kotoite-type magnesium orthoborate by ML-r2SCAN → phonon free energy at 50 K 100.4 meV/atom
Sr2GdNi2GaO7 [Ima2] by ML-r2SCAN and HSE06 → largest energy harvesting figure of merit e_31,f²/ε 3.71 GPa
C20H17N3O3 [P1, triclinic] by ML-r2SCAN+rVV10 → speed of sound (transverse waves) 1.87 km s⁻¹
Ag5 Bi1 Sc6 [Immm, orthorhombic] by ML-r2SCAN → plasmonic figure of merit −ε′/ε″ at 633 nm 0.09
Al12 Co1 La5 Rh1 Zn2 [P-3m1, trigonal] by ML-r2SCAN → interband contribution to ε_2 at 3 eV 16.0
As2 Hf6 Rh1 [P-62m, hexagonal] by ML-r2SCAN → absorption cross section per unit volume of a small sphere in water from 700 to 1350 nm 4.13 μm²/μm³
EuPtTiTe5 [Cm] by ML-r2SCAN → density of states at the Fermi level 0.484 per eV per atom
amorphous Al23Y13In64 alloy by ML-r2SCAN+rVV10 (remark: a learned potential made the glass) → mean number of nearest neighbours 7.9
Al1 Cu2 Zn1 [P4/mmm, tetragonal] by ML-r2SCAN → B/G 2.54
fcc Ag(110)/α-B6O(10-11) interface by ML-r2SCAN+rVV10 with HSE06 band edges (remark: this method failed a lab check) → barrier height Φ_Bp 1.26 eV
TiTeSeN2 [Immm] by ML-r2SCAN+SOC → r2SCAN gap with SOC 0.18 eV
B4 Mn1 Mo1 [P6/mmm, hexagonal] by ML-r2SCAN → avg. Im ε_inter for λ from 800 to 2500 nm 42.6